Estimated by a model fitted to DFT

formula & method & remark & result \\
\hline
hexagonal Nb$_3$S$_4$(10-10)/tetragonal AlGaAs$_2$(100) [zincblende (110)] interface & ML-r2SCAN+rVV10 & this method failed a lab check: work of separation & ideal work of separation (W$_{sep}$) 1.09 J m⁻² \\
Ag(111) bonded to 4H-structured SiC(11−20) & ML-r2SCAN+rVV10 & this method failed its lab check & separation work 1.9 J m⁻² \\
cubic ZrN(100)/scheelite CaWO$_4$(001) interface & ML-r2SCAN+rVV10 & this method failed a lab check: work of separation & ideal work of separation (W$_{sep}$) 1.31 J m⁻² \\
trigonal Sc$_2$C(0001)/bcc Cr(110) interface & ML-r2SCAN+rVV10 & - & ideal work of separation (W$_{sep}$) 2.84 J m⁻² \\
hexagonal Be(10-11)/cubic CdTe(110) interface & ML-r2SCAN+rVV10 & this method failed a lab check: work of separation & ideal work of separation (W$_{sep}$) 0.72 J m⁻² \\
cubic Si(110)/orthorhombic GdAlO$_3$(001) interface & ML-r2SCAN+rVV10 & - & ideal work of separation (W$_{sep}$) 2.1 J m⁻² \\
R-3c Zr3O(11-23) on Pmmn RuB2(100) & ML-r2SCAN+rVV10 & - & ideal work of separation (W$_{sep}$) 4.26 J m⁻² \\
B2 ErMg(100)/orthorhombic BaTiO$_3$(100) interface & ML-r2SCAN+rVV10 & this method failed a lab check: work of separation & ideal work of separation (W$_{sep}$) 3.16 J m⁻² \\
orthorhombic RuP$_2$(010)/hexagonal ScAl$_3$C$_3$(0001) interface & ML-r2SCAN+rVV10 & - & ideal work of separation (W$_{sep}$) 1.66 J m⁻² \\
I4/m Ga2Te5(100) on Cmc21 Cs2S3(110) & ML-r2SCAN+rVV10 & - & ideal work of separation (W$_{sep}$) 0.42 J m⁻² \\
rhombohedral MnTiO$_3$(0001)/chalcopyrite-type CuPN$_2$(100) interface & ML-r2SCAN+rVV10 & - & ideal work of separation (W$_{sep}$) 1.85 J m⁻² \\
bcc Nb(110)/monoclinic TaSb$_2$(10-1) interface & ML-r2SCAN+rVV10 & - & ideal work of separation (W$_{sep}$) 2.43 J m⁻² \\
orthorhombic Hf$_3$AlN(021)/tetragonal NbTe$_4$(100) interface & ML-r2SCAN+rVV10 & - & ideal work of separation (W$_{sep}$) 2.01 J m⁻² \\
hexagonal Sc$_5$Si$_3$(0001)/hexagonal Hf$_5$Al$_3$N(0001) interface & ML-r2SCAN+rVV10 & - & ideal work of separation (W$_{sep}$) 4.23 J m⁻² \\
hexagonal WC(10-10)/cubic ErSb(100) interface & ML-r2SCAN+rVV10 & - & ideal work of separation (W$_{sep}$) 2.07 J m⁻² \\
I41md TaAs(001) on Fm-3m Co2MnGa(110) & ML-r2SCAN+rVV10 & - & ideal work of separation (W$_{sep}$) 4.72 J m⁻² \\
tetragonal RbN$_3$(101)/rhombohedral KDyS$_2$(10-11) interface & ML-r2SCAN+rVV10 & - & ideal work of separation (W$_{sep}$) 0.52 J m⁻² \\
tetragonal Ta$_5$Ge$_3$(110)/hcp Os(0001) interface & ML-r2SCAN+rVV10 & - & ideal work of separation (W$_{sep}$) 5.12 J m⁻² \\
L12 VRh$_3$(100)/tetragonal ZrS(001) interface & ML-r2SCAN+rVV10 & - & ideal work of separation (W$_{sep}$) 2.51 J m⁻² \\
cubic Sc$_3$InN(110)/bcc Li(110) interface & ML-r2SCAN+rVV10 & - & ideal work of separation (W$_{sep}$) 1.58 J m⁻² \\
Cc Cu2SiS3(010) on P21/c La2SiO5(10-1) & ML-r2SCAN+rVV10 & - & ideal work of separation (W$_{sep}$) 1.2 J m⁻² \\
cubic NiMnSb(111)/hexagonal Hf$_5$Ge$_3$(0001) interface & ML-r2SCAN+rVV10 & - & ideal work of separation (W$_{sep}$) 3.27 J m⁻² \\
Cmcm NiB(110) on I-4 Cu2ZnGeTe4(100) & ML-r2SCAN+rVV10 & this method failed a lab check: work of separation & ideal work of separation (W$_{sep}$) 1.37 J m⁻² \\
orthorhombic BaZnOS(010)/tetragonal MgSiAs$_2$(001) interface & ML-r2SCAN+rVV10 & - & ideal work of separation (W$_{sep}$) 0.77 J m⁻² \\
Pu2C3-type Y$_2$C$_3$(100)/tetragonal AlGaAs$_2$(001) [zincblende (100)] interface & ML-r2SCAN+rVV10 & this method failed a lab check: work of separation & ideal work of separation (W$_{sep}$) 2.09 J m⁻² \\
orthorhombic Cu$_2$SnTe$_3$(010)/C15 HfMo$_2$(110) interface & ML-r2SCAN+rVV10 & - & ideal work of separation (W$_{sep}$) 2.85 J m⁻² \\
P4/mbm Nb3B2(100) on Fd-3m Ag2MoO4(110) & ML-r2SCAN+rVV10 & this method failed a lab check: work of separation & ideal work of separation (W$_{sep}$) 3.01 J m⁻² \\
Sr(111) bonded to baddeleyite-structured ZrO$_2$(001) & ML-r2SCAN+rVV10 & this method failed a lab check: a work of adhesion's change between two substrates & separation work 1.41 J m⁻² \\
CsCl-type YbIn(111)/post-perovskite CaPtO$_3$(001) interface & ML-r2SCAN+rVV10 & this method failed a lab check: work of separation & ideal work of separation (W$_{sep}$) 3.16 J m⁻² \\
tetragonal NbPd$_3$(001)/hexagonal Tc(0001) interface & ML-r2SCAN+rVV10 & - & ideal work of separation (W$_{sep}$) 5.1 J m⁻² \\
rock-salt NdTe(100)/fcc Ni(111) interface & ML-r2SCAN+rVV10 & - & ideal work of separation (W$_{sep}$) 2.29 J m⁻² \\
hexagonal Be(10-11)/fcc Rh(110) interface & ML-r2SCAN+rVV10 & - & ideal work of separation (W$_{sep}$) 5.24 J m⁻² \\